ML estimates (not simulated directly)

| Crystal | Space group | Method | Poisson's ratio ν |
|---|---|---|---|
| YH3 | P-3c1 | ML-r2SCAN meta-GGA | 0.210 |
| Li2Mn17Nb2O26 | P21/m | ML-r2SCAN+U | 0.333 |
| LaCo5P3 | Pnma | ML-r2SCAN meta-GGA | 0.263 |
| Y2Ag2Au | P4/mbm | ML-r2SCAN meta-GGA | 0.382 |
| Rh2PdSi3 | P-62m | ML-r2SCAN meta-GGA | 0.333 |
| Y18Fe2Sn3Sb2P6Se9 | Pmm2 | ML-r2SCAN+rVV10 | 0.243 |
| La2YGa | P4/mmm | ML-r2SCAN meta-GGA | 0.240 |
| Zr3ReGe8 | R3m | ML-r2SCAN meta-GGA | 0.222 |
| BaTh2Sc2Ni2Pt | P3m1 | ML-r2SCAN meta-GGA | 0.331 |
| TaVFe3Mo2O9 | P2_1 | ML-r2SCAN+U | 0.342 |
| SmPdIn | Pnma | ML-r2SCAN meta-GGA | 0.375 |
| Cs2(HF)4(HF2)F | P2_1/c | ML-r2SCAN meta-GGA | 0.334 |
| MoIrAl3 | Pnma | ML-r2SCAN meta-GGA | 0.286 |
| MnCo5Al6 | Cmmm | ML-r2SCAN meta-GGA | 0.219 |
| YNiGa | P-62m | ML-r2SCAN meta-GGA | 0.342 |
| Sr5In3O | Pmmm | ML-r2SCAN meta-GGA | 0.230 |
| Li3SnF6 | C2/c | ML-r2SCAN+U | 0.287 |
| Ta2AgVGa2 | Fmm2 | ML-r2SCAN meta-GGA | 0.290 |
| Ba2YNbTe6 | Fm-3m | ML-r2SCAN meta-GGA | 0.313 |
| C10H14CrN8O2 | P-1 | ML-r2SCAN+rVV10 | 0.317 |
| BaPt3Al2 | P6/mmm | ML-r2SCAN meta-GGA | 0.287 |
| CaLaHfZr7NiPt | R3m | ML-r2SCAN meta-GGA | 0.312 |
| Al3Ni | Pm-3n | ML-r2SCAN meta-GGA | 0.272 |
| CrGeON | P4/nmm | ML-r2SCAN meta-GGA | 0.270 |